Machine-learning estimates, not calculations

Task: estimate the estimated r2SCAN+rVV10 result for the bcc Ta(110)/tetragonal Mo₃B₂(100) interface.
Answer: work of separation 5.62 J/m²

Q: What does estimated r2SCAN+rVV10 give for the trigonal Zr₅Te₆(112̄0)/B2 VTc(110) interface?
A: The work of separation is 2.79 J/m².

Q: What does estimated r2SCAN+rVV10 give for R-3m B(10-11) on R-3m SnSb2Te4(0001)?
A: The work of separation is 1.67 J/m².

Task: estimate the estimated r2SCAN+rVV10 result for the hexagonal Tc(101̄0)/hexagonal Tm(101̄0) interface.
Answer: work of separation 3.93 J/m²

Task: estimate the estimated r2SCAN+rVV10 result for the hexagonal Pt₂Si₃(0001)/A-type Nd₂O₃(011̄1) interface (remark: this method failed a lab check: work of separation).
Answer: work of separation 1.82 J/m²

Q: What does estimated r2SCAN+rVV10 give for the NaTl-type LiGa(110)/cubic Mo₃Si(110) interface?
A: The work of separation is 3.17 J/m².

Task: estimate the estimated r2SCAN+rVV10 result for the trigonal HfS₂(0001)/cubic CdF₂(111) interface.
Answer: work of separation 0.36 J/m²

Task: estimate the estimated r2SCAN+rVV10 result for P42/mnm TaO2(110) on I41/amd ZrSiO4(110) (remark: this method failed a lab check: work of separation).
Answer: work of separation 1.19 J/m²

Q: What does estimated r2SCAN+rVV10 give for the Chevrel-phase Mo₃Te₄(011̄2)/cubic NaBr(110) interface (remark: this method failed a lab check: work of separation)?
A: The work of separation is 0.3 J/m².

Task: estimate the estimated r2SCAN+rVV10 result for the hexagonal NbN(101̄1)/cubic SrTiO₃(110) interface (remark: this method failed a lab check: work of separation).
Answer: work of separation 2.62 J/m²

Q: What does estimated r2SCAN+rVV10 give for the orthorhombic CrB(010)/monoclinic MoO₂(010) interface?
A: The work of separation is 3.02 J/m².

Task: estimate the estimated r2SCAN+rVV10 result for the tetragonal CuAu(001)/tetragonal SnO₂(110) interface (remark: this method failed a lab check: work of separation).
Answer: work of separation 1.94 J/m²